Surrogate-model predictions

HfO2 (Pca21), Se on O's site next to interstitial Cr; ML-estimated HSE06; binding energy of the complex formed via Se_O(0) + Cr_i(0) → Se_O–Cr_i(0) 0.59 eV
wurtzite GaN (P63mc), 1NN complex of a single Ni interstitial with one Hf atom in place of a host Ga atom; estimated HSE06; reaction energy gain for Hf_Ga(+1) + Ni_i(+2) → Hf_Ga–Ni_i(+3) -1.09 eV
theta-Al2O3 (C2/m), C on Al's site next to S on O's site; ML-HSE06; binding energy (positive if they attract) (between neutral defects) 1.59 eV
4H-SiC, complex of a Si_C substitution and a vacant Si site; ML-estimated HSE06; reaction energy gain for Si_C(0) + v_Si(-1) → Si_C–v_Si(-1) 2.44 eV